Learned estimates of DFT results for possibly hypothetical materials (not simulated directly)

With ML-r2SCAN+rVV10 with HSE06 band edges, we obtain for the LaBr3(10-11)/WSe2(0001) heterojunction a valence band offset ΔE_v (positive if lower in the substrate) of -2.60 eV.